Estimated by a model fitted to DFT

surrogate r²SCAN+rVV10 predicts that Ba3SiO5(001) on SiO2(100) (I-42d) has an interface separation energy of 1.8 J/m^2.
surrogate r²SCAN+rVV10 gives P63/mmc TiSe(10-10) on P63/mmc V2AlC(0001) an interface separation energy of 3 J/m^2.
surrogate r²SCAN+rVV10 predicts that P4/mbm Mo3B2(110) on P63/mmc Zr2InN(0001) has an interface separation energy of 5.3 J/m^2.
surrogate r²SCAN+rVV10 predicts that PtIn2(111) on Zr5Te4(110) has an interface separation energy of 0.9 J/m^2.
surrogate r²SCAN+rVV10 predicts that Pnma PdGe(011) on Cmcm NiB(010) has an interface separation energy of 2 J/m^2.
surrogate r²SCAN+rVV10 predicts that Ta5Si3(101) on Hf3AlN(001) has an interface separation energy of 4.3 J/m^2.
surrogate r²SCAN+rVV10 gives Cmcm YGe3(021) on Pm-3m YbHg(100) an interface separation energy of 2.3 J/m^2.
surrogate r²SCAN+rVV10 gives ZrIr3(111) on BaCu2O2(100) (remark: this method failed a lab check: work of separation) an interface separation energy of 2 J/m^2.
surrogate r²SCAN+rVV10 predicts that Cu15Si4(100) on HgI2(001) (remark: this method failed a lab check: work of separation) has an interface separation energy of 0.8 J/m^2.
surrogate r²SCAN+rVV10 predicts that Li(110) on CaZrO3(001) (orthorhombic perovskite structure) (remark: this method failed a lab check: a work of adhesion's change between two substrates) has a work of interfacial separation per unit area of 1.1 J/m^2.
surrogate r²SCAN+rVV10 gives P63/mmc Na3Sb(0001) on P63/mmc BN(0001) an interface separation energy of 0.3 J/m^2.
surrogate r²SCAN+rVV10 predicts that Fm-3m Cu(111) on Pm-3m VRh3(100) has an interface separation energy of 4.1 J/m^2.
surrogate r²SCAN+rVV10 gives NbSi2(0001) on Cr2AlC(0001) an interface separation energy of 5.5 J/m^2.
surrogate r²SCAN+rVV10 predicts that R-3c GaF3(01-12) on R-3 BiI3(01-12) has an interface separation energy of 0.3 J/m^2.
surrogate r²SCAN+rVV10 predicts that Ti(10-10) on ZrN(100) has an interface separation energy of 3.3 J/m^2.
surrogate r²SCAN+rVV10 gives Lu(10-10) on HfSiS(001) an interface separation energy of 1.9 J/m^2.